The room-temperature ML-estimated compression modulus in cubic Tm2Pd2O7 (Fd-3m) is 300 GPa.

BaHf0.88Ni0.12O3 — ML-estimated characteristic Debye temperature: 457 K

Furthermore, MnTi exhibits an ML-estimated Poisson's ratio of 0.24.

At room temperature, Al0.75Y0.25VO4 has an ML-estimated dielectric constant of 9.1.